Neural-network predictions for real and hypothetical materials (not calculations).

When TiNi4 [I4/m] is calculated with ML-r2SCAN (remark: probably metallic, and in good metals electrons carry most of the heat), the minimum lattice thermal conductivity is 1.38 W/(m K).

We ran ML-r2SCAN on LaTa2SnP [I4mm] (remark: probably metallic, and in good metals electrons carry most of the heat) and found that its minimum lattice thermal conductivity is 0.639 W/(m K).